Surrogate-model predictions

compound, symmetry, case, theory, result
diamond (carbon), -, H_C–As_C complex, surrogate HSE, binding energy (positive if they attract) (Fermi level at mid-gap) 3.71 eV
monoclinic gallium oxide, -, F_i–Nb_Ga complex, estimated HSE, binding energy (positive if they attract) (Fermi level at the conduction band's bottom) 0.48 eV
monoclinic ZrO2, P21/c, As on O's site next to Mn on Zr's site, surrogate HSE, binding energy (positive if they attract) (As_O(-1) + Mn_Zr(-1) → As_O–Mn_Zr(-2)) 0.8 eV
cubic gallium arsenide, -, Si_As–Li_Ga complex, surrogate HSE, binding energy (positive if they attract) (Fermi level at the conduction band's bottom) -1.1 eV
baddeleyite-type hafnium oxide, -, Ta_Hf–Sc_Hf complex, ML-HSE, binding energy (positive if they attract) (between neutral defects) 4.29 eV
4H-silicon carbide, -, C_i–Ti_Si complex, ML-predicted HSE, binding energy (positive if they attract) (Ti_Si(0) + C_i(-1) → Ti_Si–C_i(-1)) 1.48 eV
tungstenite (tungsten disulfide), "P63/mmc, #194", C_i–C_S complex, estimated HSE, binding energy (positive if they attract) (Fermi level at the conduction band's bottom) 3.12 eV
α-tin monoxide, "P4/nmm, #129", F_i–Ta_Sn complex, surrogate HSE, binding energy (positive if they attract) (between neutral defects) 0.98 eV
HfZrO4 (HZO), "Pc, #7", "Mn_i–Mn_Zr complex, ordered alloy", ML-estimated HSE, binding energy (positive if they attract) (between neutral defects) 3.59 eV
alpha-quartz silica, "P3221, #154", O_i–Be_Si complex, ML-predicted HSE, binding energy (positive if they attract) (Be_Si(-2) + O_i(0) → Be_Si–O_i(-2)) 0.65 eV
wurtzite aluminum nitride, "P63mc, #186", Na_i–Zn_Al complex, surrogate HSE, binding energy (positive if they attract) (Zn_Al(0) + Na_i(+1) → Zn_Al–Na_i(+1)) 0.3 eV
cubic yttrium oxide, "Ia-3, #206", Ti_Y–C_O complex, ML-predicted HSE, binding energy (positive if they attract) (Fermi level at the conduction band's bottom) 0.13 eV